Formula & Symmetry & Theory & B/G \\
\hline
Ba3Ca16La8Mg12 & P1 & ML-DFT (r2SCAN) & 1.83 \\
Rb$_2$KTiOF$_5$ & I4mm, #107 & ML-DFT (r2SCAN) & 2.26 \\
Mn$_4$ZnAg & P1, #1 & ML-DFT (r2SCAN) & 1.79 \\
Ba$_4$Pa$_2$MoO$_{12}$ & R3m, #160 & ML-DFT (r2SCAN) & 2.23 \\
HfPd$_2$Au$_3$ & C2/m, #12 & ML-DFT (r2SCAN) & 3.43 \\
MgTiN$_2$ & Pna2$_1$, #33 & ML-DFT (r2SCAN) & 2.39 \\
VMo$_2$O$_8$ & Pc, #7 & ML-r2SCAN+U & 1.57 \\
HgLaNaTe$_2$S & Cmcm, #63 & ML-r2SCAN+rVV10 & 1.84 \\